## Sr<sub>0.5</sub>Ca<sub>0.5</sub>SnO<sub>3</sub>/LaAl<sub>0.5</sub>Ga<sub>0.5</sub>O<sub>3</sub> interface grown on LaInO<sub>3</sub>(001)
an ML model of a dielectric-dependent hybrid+SOC results
remark: this method failed a lab check
electron barrier from the first layer into the second: 1.63 eV

## GaP/AlAsP (P content 18.75%) interface grown on GaAs(001)
ML-HSE06+SOC results
remark: this method failed a lab check
electron barrier from the first layer into the second: -0.02 eV